Neural-network predictions for known or invented materials (not calculations)

La8AsNi3Se4 (space group R-3m) | ML-r2SCAN+rVV10 | Drude plasma frequency: 2.04 eV
orthorhombic Yb3Si2 (space group Immm, #71) | ML-r²SCAN | Drude plasma frequency: 1.51 eV
hexagonal Fe7Th2 (space group P6_3/mmc, #194) | ML-r²SCAN | Drude plasma frequency: 2.69 eV
rhombohedral Y2PPo (space group R-3m, #166) | ML-r²SCAN | Drude plasma frequency: 3.66 eV
ScRuPd14 (space group P4/mmm) | ML-r²SCAN | Drude plasma frequency: 4.07 eV
FeIr5Pt4 (space group P4/mmm) | ML-r²SCAN | Drude plasma frequency: 5.69 eV
tetragonal Sc6C2N (space group P4_2/mnm, #136) | ML-r²SCAN | Drude plasma frequency: 2.22 eV
rhombohedral Sc7O12 (space group R-3, #148) | ML-r2SCAN+U | Drude plasma frequency: 0.87 eV
La21Ho4Sb10Te15 (space group Pmmn) | ML-r2SCAN+rVV10 | Drude plasma frequency: 2.82 eV
triclinic InZn4Pd7 (space group P-1, #2) | ML-r²SCAN | Drude plasma frequency: 5.56 eV
tetragonal Zn2Pd4ZrTi (space group P4/mmm, #123) | ML-r²SCAN | Drude plasma frequency: 4.41 eV
tetragonal Ni2SrSb2 (space group P4/nmm, #129) | ML-r²SCAN | Drude plasma frequency: 4.07 eV
AcCr2Au2 (space group I4/mmm) | ML-r²SCAN | Drude plasma frequency: 3.02 eV
Mn7V7Fe2Sn2Ir3 (space group I4mm) | ML-r²SCAN | Drude plasma frequency: 2.50 eV
trigonal CuCo3Zn3V8La (space group P3, #143) | ML-r²SCAN | Drude plasma frequency: 1.81 eV
tetragonal Zn3Ni2 (space group I4/mmm, #139) | ML-r²SCAN | Drude plasma frequency: 6.18 eV
orthorhombic CuFe3In3ZnLa12 (space group I2_12_12_1, #24) | ML-r²SCAN | Drude plasma frequency: 1.53 eV
tetragonal Pt5Ge2 (space group P4/mmm, #123) | ML-r²SCAN | Drude plasma frequency: 2.55 eV
rhombohedral Zr6TmN8 (space group R3m, #160) | ML-r²SCAN | Drude plasma frequency: 3.97 eV
orthorhombic AuAg5B2 (space group Immm, #71) | ML-r²SCAN | Drude plasma frequency: 5.66 eV
orthorhombic TlPt3Ba2 (space group Pmm2, #25) | ML-r²SCAN | Drude plasma frequency: 3.14 eV
tetragonal In2V6La (space group P4_2/mnm, #136) | ML-r2SCAN, from the Fermi surface | mean free-carrier plasma frequency ω_pl: 1.65 eV
Hf3Zn4Ga4 (space group I-43m) | ML-r²SCAN | Drude plasma frequency: 2.88 eV
La2Cu3TaSn4 (space group P-4m2) | ML-r²SCAN | Drude plasma frequency: 2.87 eV
tetragonal Pd8ZrGe4 (space group I4/mmm, #139) | ML-r²SCAN | Drude plasma frequency: 3.59 eV
hexagonal Ru5Y2B4 (space group P6_3/mmc, #194) | ML-r²SCAN | Drude plasma frequency: 3.17 eV
hexagonal Ga3Zr7Ti3Sb3 (space group P-62m, #189) | ML-r²SCAN | Drude plasma frequency: 1.99 eV
tetragonal Ir3ScIn2Ge4 (space group P-4m2, #115) | ML-r²SCAN | Drude plasma frequency: 3.95 eV
orthorhombic Ni2YAsB (space group Cmcm, #63) | ML-r²SCAN | Drude plasma frequency: 3.55 eV
ScRh7Ge2 (space group I4/mmm) | ML-r²SCAN | Drude plasma frequency: 3.89 eV
orthorhombic CuTeSe (space group Pmn2_1, #31) | ML-r²SCAN | Drude plasma frequency: 4.72 eV
orthorhombic Ir2PdCr3 (space group Imma, #74) | ML-r²SCAN | Drude plasma frequency: 3.71 eV